Neural-network predictions for known or invented materials

Calculations on Mg on O-terminated diamond(001) with ML-r²SCAN yield an interface energy of -5.46 J/m².